- Rb2LiSc3S6 (P4/nbm): ML-r²SCAN second-order elastic constant C66 37.3 GPa
- MnNi6Ga (P4/mmm): ML-r²SCAN second-order elastic constant C66 135.2 GPa